# ML estimates for known or invented materials

We ran ML-r2SCAN meta-GGA on Sn$_4$LaY (F$\bar{4}$3m, no. 216) and found that its reflectance at 633 nm is 61.6 %.
We ran ML-r2SCAN meta-GGA on Mo$_3$V$_8$Zr (P3m1, no. 156) and found that its ρλ figure of merit along the worst transport axis is 24.5 ×10⁻¹⁶ Ω m².
We ran ML-r2SCAN meta-GGA on GaAl$_4$Ca$_2$Ge$_3$ (P3$_1$12, no. 151) and found that its Poisson's ratio σ is 0.324.
When Ti(0001) bonded to MgWO$_4$($\bar{1}$11) is calculated with ML-r²SCAN+rVV10 (remark: this method failed a lab check), the angle of contact is 73 °.